According to ML-HSE06 + SOC, the In0.9375Ga0.0625As–InAs0.0625P0.9375 heterointerface (substrate: GaAs(001)) (remark: this method failed a lab check) has a ΔE_v (In0.9375Ga0.0625As relative to InAs0.0625P0.9375) of 0.56 eV.
At the ML-r²SCAN+rVV10 level, (TeO2)0.844(La2O3)0.156 glass (remark: a learned potential made the glass) shows a ΔE_form of -1.80 eV atom⁻¹.
At the ML-r²SCAN+U level, Cu3Fe2O6 (Im-3m) (at 300 K) shows a lattice thermal conductivity without isotope scattering of 11.1 W/m·K.
According to ML-DFT-r2SCAN, Cu6Zn8Ge (R-3) has a ΔE_f of -0.04 eV atom⁻¹.
At the ML-r²SCAN+rVV10 level, the (101) surface of LiAsTe2 (R-3) shows a VBM depth below vacuum of 5.07 eV.
According to ML-DFT-r2SCAN, (Al2O3)0.282(MgO)0.41(SiO2)0.308 glass (remark: a learned potential made the glass) has an ε_s of 7.7.
According to ML-r²SCAN+U+rVV10, Cr4Mo2O3F21 (Pc) has a hole eff. mass of 21.1 m0.
According to ML-HSE06+D3, Mn7NiO8 (P4/nmm) has an estimated band gap of 2.41 eV.